1. VSe2–monolayer MoS2 interface: ML-r2SCAN+rVV10 with HSE06 band edges (remark: this method failed a lab check) electron barrier 0.99 eV
2. Pt (110)–monolayer h-BN interface: ML-r2SCAN+rVV10 with HSE06 band edges (remark: this method failed a lab check) electron barrier 2.89 eV
3. Pd (111)–monolayer Bi2Se3 interface: ML-r2SCAN+rVV10 with HSE06 band edges (remark: this method failed a lab check) electron barrier -0.49 eV
4. Ti (0001)–monolayer BiOCl interface: ML-r2SCAN+rVV10 with HSE06 band edges (remark: this method failed a lab check) electron barrier 0.70 eV
5. NiSi2 (111)–monolayer TiS3 interface: ML-r2SCAN+rVV10 with HSE06 band edges (remark: this method failed a lab check) electron barrier 0.21 eV
6. Rh (111)–monolayer MoSe2 interface: ML-r2SCAN+rVV10 with HSE06 band edges (remark: this method failed a lab check) electron barrier 0.92 eV
7. monolayer InSe on NiSi2(111): ML-r2SCAN+rVV10 with HSE06 band edges (remark: this method failed a lab check) electron barrier 0.48 eV
8. Y (10-10)–monolayer α-In2Se3 (octahedral In down) interface: ML-r2SCAN+rVV10 with HSE06 band edges (remark: this method failed a lab check) electron barrier 0.03 eV